Properties predicted by machine learning for materials that may not exist.

orthorhombic AlAgP$_2$S$_6$ [Fdd2, orthorhombic] was studied in ML-HSE, where its predicted energy band gap equals 3.20 eV.
RuAl(110) on Si3N4(10−10) (β-silicon nitride structure) was studied in ML-r²SCAN+rVV10 (remark: this method failed a lab check), where its reversible work per unit area to separate the interface into two free surfaces equals 2.69 J/m^2.
amorphous Y$_{0.59}$La$_{0.41}$O$_x$ was studied in ML-r²SCAN+rVV10 (remark: a learned potential made the glass), where its energy of formation equals -3.74 eV atom⁻¹.
triclinic TiCuNiSnO$_6$ [P1, triclinic] was studied in ML-r²SCAN+U, where its predicted energy band gap equals 1.59 eV.
Within ML-r²SCAN+rVV10 with HSE06 band edges, Pt3Sn(111) on ZnF2(100) (rutile structure) is found to have an E$_c$ − E$_F$ at the interface of 1.55 eV.
Within ML-r²SCAN+rVV10, VN(100) grown on Ba$_2$PCl(0001) (remark: this method failed a lab check) is found to have a work per unit area to separate the interface into two free surfaces of 0.38 J/m^2.
the junction between PbHf$_{0.75}$Zr$_{0.25}$O$_3$ and PbTiO$_3$, strained to KNbO$_3$ (001) was studied in an ML model of a dielectric-dependent hybrid + spin-orbit coupling (remark: this method failed a lab check), where its conduction band lineup (PbTiO$_3$ measured from PbZr$_{0.25}$Hf$_{0.75}$O$_3$) equals -0.38 eV.
Within ML-r²SCAN, Hf3Sb on amorphous HfO2 with 4.5 O/nm² between them (remark: a learned potential made the glass) is found to have an unrelaxed W$_{ad}$ of 3.51 J/m^2.
GaSe monolayer in contact with Ag(110) was studied in ML-r²SCAN+rVV10, where its work per unit area to rigidly separate the interface equals 0.53 J/m^2.
Within ML-r²SCAN, the (012) surface of CsNaMoS4 [P21/m] (from the bulk band edges) is found to have an ionisation energy of 5.67 eV.
Within ML-r²SCAN, Fe$_{0.44}$P$_{0.24}$Co$_{0.19}$Ta$_{0.13}$ glass (remark: a learned potential made the glass) is found to have an energy of formation of -0.21 eV atom⁻¹.
the GaN(0001)/TaRh$_3$ interface was studied in ML-r²SCAN with HSE06 band edges (remark: this method failed a lab check), where its E$_c$ − E$_F$ at the interface equals 1.61 eV.
Within ML-r²SCAN+rVV10 with HSE06 band edges, LaSb(100) on top of SrO(100) (remark: this method failed a lab check) is found to have an E$_c$ − E$_F$ at the interface of 1.79 eV.
amorphous Te$_{0.61}$Si$_{0.18}$Se$_{0.17}$Ga$_{0.04}$ was studied in ML-HSE (remark: a learned potential made the glass), where its predicted E$_g$ (without band tails) equals 1.59 eV.
Within ML-r²SCAN+rVV10 with HSE06 band edges, Pbca HfO2(001) on P4/mbm KAlF4(001) is found to have a valence band lineup (HfO$_2$ measured from KAlF$_4$) of -1.16 eV.
Within ML-r²SCAN, monoclinic Al$_2$Zn$_4$Sc$_3$ [C2/m, monoclinic] is found to have a shear modulus μ of 65 GPa.
Within ML-r²SCAN with HSE06 band edges, a Sc-on-Ca substitution in hexagonal AlCa$_6$N$_5$ [P6$_3$/mcm, hexagonal] (remark: further charges may be stable) is found to have a (1+/0) CTL above the VBM of 1.75 eV.
Within ML-r²SCAN+rVV10, CaLaPTe [R3m] is found to have a hole effective mass m$_h$* of 0.73 m0.
Within ML-HSE06+D3, monoclinic BiSbOTe$_2$ [C2/m, monoclinic] is found to have an optical dielectric constant of 16.5.
monoclinic BaWP$_2$O$_8$ [C2/m, monoclinic] was studied in ML-r²SCAN+U, where its conduction-band effective mass equals 9.2 m0.
In in Ru at 900 K was studied in ML-r²SCAN, where its free energy of grain boundary segregation equals -0.72 eV.
Within ML-RPBE, the (001) surface of TiPt [P4/nmm] is found to have a RPBE-calculated oxygen adsorption energy ΔE_O* of -0.22 eV.
Within ML-r²SCAN, rhombohedral AgRbF$_6$ [R$\bar{3}$, rhombohedral] (remark: without LO-TO splitting) is found to have a highest Γ-point phonon frequency of 598 cm-1.
Within ML-r²SCAN on a learned potential's paths, migration of the Ge vacancy in FeCoGe₂O₆ [C2/c, no. 15] (ion charge: 3, path: the easiest) is found to have an activation barrier for hopping of 1.34 eV.